Estimates for ideal, clean interfaces

Formula; Method; Remark; Work of separation [J/m²]
bcc W(110)/Ho(10-10); ML-predicted r²SCAN+rVV10; -; 3.56
Ca2Sn(100)/SiO2(001) [I-42d]; ML-predicted r²SCAN+rVV10; -; 2.74
LaPt2(110)/Ni(110); ML-predicted r²SCAN+rVV10; -; 3.36
tetragonal MoO2(001)/YAg(100); ML-predicted r²SCAN+rVV10; -; 4.17
NiGe(101)/YGe(010); ML-predicted r²SCAN+rVV10; -; 2.62
Pd13Te3(111)/Mg2Ge(111); ML-predicted r²SCAN+rVV10; this method failed a lab check: work of separation; 2.8
CuTe(001)/LiTl(100); ML-predicted r²SCAN+rVV10; -; 1.06
GeSe(100)/Th3N4(0001); ML-predicted r²SCAN+rVV10; -; 0.69
BaPd(010)/CaSc2O4(001); ML-predicted r²SCAN+rVV10; this method failed a lab check: work of separation; 0.95
PdGa(100)/PrMg(100); ML-predicted r²SCAN+rVV10; -; 2.51
Ba3In2O6(001)/AlSb(110); ML-predicted r²SCAN+rVV10; -; 1.01
cubic TaN(100)/Ba3TiS5(001); ML-predicted r²SCAN+rVV10; this method failed a lab check: work of separation; 0.93
P63/mcm Ti5Si3(10-11) on Cmcm Nb2B3(010); ML-predicted r²SCAN+rVV10; -; 4.5
P63/mmc Ti(10-11) on R-3m NaYS2(10-14); ML-predicted r²SCAN+rVV10; this method failed a lab check: work of separation; 1.47
LaCuOS(101)/BaMg2P2(0001); ML-predicted r²SCAN+rVV10; -; 1.02
I4/mcm Nb5Si3(101) on Pm-3m Ti3AlC(111); ML-predicted r²SCAN+rVV10; -; 4.51